A fitted model's guesses for known or invented materials (not simulated directly):

Calculations on a BiHfNbO$_6$(010) slab (C222$_1$) with an ML model of the study of adsorption in HSE06 (starting from r²SCAN's structures) yield an adsorption energy of O by HSE06 of 3.28 eV.
With ML-RPBE, we obtain for the (010) surface of Cr4PN4 (Pmmn) an adsorption energy of CO by RPBE of -1.00 eV.
Calculations on a Sm$_2$Mo$_2$C$_3$(001) slab (C2/m) with ML-RPBE yield an adsorption energy of CO by RPBE of -1.66 eV.
With an ML model of the study of adsorption in HSE06 (starting from r²SCAN's structures), we obtain for a GaPd$_3$Ge$_3$P(11$\bar{1}$) slab (Pm) an adsorption energy of H by HSE06 of -0.33 eV.
Calculations on a Mg$_2$CuSi$_3$Ge$_2$(118) slab (I4$_1$/amd) with ML-RPBE yield an adsorption energy of OH by RPBE of -1.14 eV.
Calculations on a Pt$_5$Cu$_3$(110) slab (P1) with ML-DFT-r2SCAN yield an adsorption energy of S by r2SCAN of -1.89 eV.
With ML-DFT-r2SCAN, we obtain for the (001) surface of Ca3Hf2Si2 (Immm) an adsorption energy of H2O by r2SCAN of -0.83 eV.
With an ML model of the study of adsorption in HSE06+D4 (starting from r²SCAN's structures), we obtain for a Be$_2$SnSiP$_4$(110) slab (I$\bar{4}$) an adsorption energy of CO by HSE06+D4 of -0.92 eV.
With an ML model of the study of adsorption in HSE06+D4 (starting from r²SCAN's structures), we obtain for a SrCa$_5$O$_6$(131) slab (C2/m) an adsorption energy of H by HSE06+D4 of 1.01 eV.
With ML-DFT-r2SCAN, we obtain for a Pt$_2$TaTe$_3$(10$\bar{1}$) slab (P2$_1$/m) an adsorption energy of H by r2SCAN of 0.28 eV.
Calculations on the (10-10) surface of Cu2NiSi (P-3m1) with an ML model of the study of adsorption in HSE06 (starting from r²SCAN's structures) yield an adsorption energy of CO by HSE06 of -1.04 eV.
With ML-DFT-r2SCAN, we obtain for a Hf$_3$ON$_2$(010) slab (Immm) an adsorption energy of N by r2SCAN of -1.15 eV.
With an ML model of the study of adsorption in HSE06+D4 (starting from r²SCAN+rVV10's structures), we obtain for a PdBe(100) slab (Pm$\bar{3}$m) an adsorption energy of S by HSE06+D4 of -2.14 eV.
With ML-RPBE, we obtain for the (301) surface of SrTiC (P21/m) an adsorption energy of C by RPBE of 2.29 eV.
Calculations on a Ga$_2$BiSb(110) slab (I$\bar{4}$2d) with an ML model of the study of adsorption in HSE06 (starting from r²SCAN+rVV10's structures) yield an adsorption energy of O by HSE06 of 0.86 eV.
Calculations on a BaCuAu(10$\bar{1}$3) slab (P$\bar{6}$m2) with ML-RPBE yield an adsorption energy of CH3 by RPBE of 0.82 eV.
With ML-RPBE, we obtain for the (111) surface of Gd2Ni2In (Cmmm) an adsorption energy of H by RPBE of -0.59 eV.
With ML-RPBE, we obtain for the (131) surface of VNiB (Fmmm) an adsorption energy of H by RPBE of -0.74 eV.
Calculations on an AsSbS$_3$(100) slab (Pnma) with ML-BEEF-vdW, on RPBE's structures yield an adsorption energy of O by BEEF-vdW of 1.54 eV.
Calculations on a Sc$_6$In$_2$ON(110) slab (Fm$\bar{3}$m) with ML-RPBE yield an adsorption energy of H by RPBE of -0.97 eV.
Calculations on the (0001) surface of LaAl5FeSi5 (P-3m1) with ML-DFT-r2SCAN yield an adsorption energy of H by r2SCAN of -0.34 eV.
With ML-RPBE, we obtain for a Cs$_2$La$_2$CeS$_6$(510) slab (C2/m) an adsorption energy of OH by RPBE of 0.49 eV.
Calculations on a Ni$_2$IrTe$_6$(0001) slab (P$\bar{3}$1m) with ML-RPBE yield an adsorption energy of C by RPBE of 4.52 eV.
Calculations on a Sc$_2$Pt$_{17}$Cu$_6$Ga$_3$Ge$_{25}$S$_4$(106) slab (Amm2) with ML-DFT-r2SCAN yield an adsorption energy of CO by r2SCAN of -1.06 eV.